# Neural-network predictions for possibly hypothetical materials

[an ML model of a learned potential] melt-quenched amorphous Si0.57Mg0.32Al0.11O1.625: mass density (ρ) = 2.49 g/cc
[an ML model of a learned potential] melt-quenched amorphous LaSiOxNy (La:Si = 58:42, O:N = 77:23): mass density (ρ) = 5.09 g/cc